Estimates, from a fitted model

For each compound: ML-estimated index of refraction; ML-estimated dielectric constant; ML-estimated atomic volume [Å³]
Cs2Fe1.6Cu0.4S3O12 | 1.66 7.1 15.3
K2Ca0.35Mg0.2Zn0.1Cu0.35O2 | 1.75 9 18.3
SrMoO3(SeO3) | 1.93 11 14.6
BaCaSn2O6 | 2.00 19 13.2
NaCo2Sb3O10 | 1.99 13 11.4
Rb2Mn2Te3O12 | 1.89 12 14.4
K2NiH4Cl4O2 | 1.60 5.3 17.0
K2Cd2Te3O12 | 1.86 11 14.4